{"compound": "Bi2HgSe4", "space_group": "R-3m", "method": "ML-r²SCAN and r²SCAN+rVV10", "αel [Å³ per formula unit]": 38.2}
{"compound": "Zr2Ge (zirconium germanide)", "space_group": "No. 139", "method": "ML-r2SCAN meta-GGA", "stiffness coefficient c66 [GPa]": 98.7}
{"compound": "Ge5Si11", "space_group": "No. 1", "system": "nitrogen-on-germanium substitution, in the growth limit that most favours this defect", "method": "ML-r²SCAN with HSE06 band edges", "remark": "further charges may be stable", "defect formation energy at the valence band maximum (q = -1) [eV]": 4.20}
{"compound": "MnCuAu2", "space_group": "Pmmm", "method": "ML-GGA-PBEsol", "absolute value of the spin polarization at EF [%]": 0.5}
{"compound": "FeO5Cl", "space_group": "No. 15", "method": "ML-r²SCAN+U and HSE06", "total intensity of the IR-active modes [km/mol]": 5866}
{"compound": "MgNiB4", "space_group": "Cmmm", "method": "ML-r2SCAN meta-GGA", "mean ε2 over 800–2500 nm (interband only, no Drude term)": 14.0}
{"compound": "MgAc3Se4 (magnesium actinium selenide)", "space_group": "No. 65", "method": "ML-r²SCAN+rVV10", "stiffness coefficient c13 [GPa]": 46}
{"compound": "AsPtSe2", "space_group": "No. 31", "method": "ML-r2SCAN meta-GGA", "ε2 at 1 eV excluding the intraband (Drude) term": 13.0}
{"compound": "V2MnPd9", "space_group": "P2/m", "method": "ML-r2SCAN meta-GGA", "density of states at the Fermi level with spin-orbit coupling [per eV per atom]": 0.68}
{"compound": "HfNb2O7 (hafnium niobium oxide)", "space_group": "No. 62", "method": "ML-r²SCAN+rVV10", "E_coh [eV atom⁻¹]": 7.19}
{"compound": "CaLaRh4In2", "space_group": "P-6m2", "method": "ML-r2SCAN meta-GGA", "cohesive energy including spin-orbit coupling [eV atom⁻¹]": 4.46}
{"compound": "Rh2Pt2Cu intermetallic", "space_group": "No. 12", "method": "ML-r2SCAN meta-GGA", "bandgap calculated with spin–orbit coupling (SOC) [eV]": 0.00}
{"compound": "LaMg7O12 (lanthanum magnesium oxide)", "space_group": "No. 204", "method": "ML-r²SCAN+U", "ε2 at 1 eV excluding the intraband (Drude) term": 2.80}
{"compound": "Tl2PbZnBr6 (thallium lead zinc bromide)", "space_group": "No. 1", "method": "ML-r²SCAN+rVV10", "spin-orbit-corrected formation energy per atom [eV atom⁻¹]": -0.90}
{"compound": "BaMg12Fe4O19 (barium magnesium iron oxide)", "space_group": "No. 139", "method": "ML-r²SCAN+U", "μ0M [T]": 0.003}
{"compound": "BaIn4Ga3 intermetallic", "space_group": "No. 123", "method": "ML-r2SCAN meta-GGA", "stiffness coefficient c12 [GPa]": 38}